Within ML-r2SCAN+rVV10, dilute-limit Si incorporation in rhombohedral Cu in R-3m, No. 166 is found to have an enthalpy of dissolution of the solute from its elemental form of -0.14 eV.
Within ML-DFT-r2SCAN, dilute-limit S incorporation in face-centered tetragonal In is found to have an enthalpy of dissolution of the solute from its elemental form of 0.11 eV.
Dilute-limit La incorporation in A15 Ta was studied in ML-DFT-r2SCAN, where its enthalpy of dissolution of the solute from its elemental form equals 2.81 eV.
Within ML-DFT-r2SCAN, dilute-limit Pd incorporation in hexagonal Ru in P63/mmc, No. 194 is found to have an enthalpy of dissolution of the solute from its elemental form of 0.72 eV.
Dilute-limit Au incorporation in hexagonal Fe in P63/mmc, No. 194 was studied in ML-DFT-r2SCAN, where its enthalpy of dissolution of the solute from its elemental form equals 0.85 eV.
Within ML-DFT-r2SCAN, dilute-limit Rh incorporation in Al is found to have an enthalpy of dissolution of the solute from its elemental form of -2.19 eV.
Within ML-DFT-r2SCAN, a dilute La solute in Hf in P63/mmc is found to have an enthalpy of dissolution of the solute from its elemental form of 1.15 eV.
Within ML-DFT-r2SCAN, a dilute Al solute in Pt in Fm-3m is found to have an enthalpy of dissolution of the solute from its elemental form of -2.96 eV.